Surrogate-model predictions

crystal, space group, system, method, result
polar orthorhombic HfO2, -, "Fe hopping between interstitial positions, singly positive", ML-DFT (r2SCAN), migration barrier 2.14 eV
2H-WSe2, -, Co-Cr pair (Co_{i}–Cr_{i}), surrogate hybrid DFT (HSE06), E_bind (> 0 is attractive) for neutral pair from neutral constituents 0.61 eV
SiC, F-43m, "Cu migration by the vacancy mechanism, 3C, on C's site, paired with a vacancy of C, charge +2", ML-estimated DFT (r2SCAN), migration barrier 4.59 eV
cubic Sc2O3, Ia-3, Cl-S pair (ClO–SO), ML-hybrid DFT (HSE06), E_bind (> 0 is attractive) for neutral pair from neutral constituents 0.36 eV
c-In2O3, -, As-Ge pair (AsO–GeIn), estimated hybrid DFT (HSE06), E_bind (> 0 is attractive) for neutral pair from neutral constituents 1.78 eV
ZnSe, F-43m, "Sc migration by the vacancy mechanism, zinc-blende, on Zn's site, paired with a vacancy of Zn, charge -1", ML-hybrid DFT (HSE06), migration barrier 1.43 eV
rutile SnO2, P42/mnm, Sr-W pair (SrSn–WSn), ML-predicted hybrid DFT (HSE06), E_bind (> 0 is attractive) for (Sr_{Sn}–W_{Sn})× from Sr_{Sn}′′ + W_{Sn}•• 2.17 eV
GaSb, -, "Br hopping between interstitial positions, singly positive", ML-estimated hybrid DFT (HSE06), migration barrier 1.13 eV